Crystal	Space group	Case	Theory	Result
Ra3Pd2S (010) surface	Cmmm, No. 65	-	ML-r2SCAN	r2SCAN E_ad(NH3) -0.57 eV
Rh2La2TcIn3	Pn-3m	(221) surface	ML-RPBE	H adsorption energy (RPBE) -0.65 eV
YMgTiS4	Imma	(001) surface	ML-RPBE	H adsorption energy (RPBE) 0.41 eV
Zr3N2 (0001) surface	P-3m1, No. 164	-	ML-RPBE	N adsorption energy (RPBE) -2.72 eV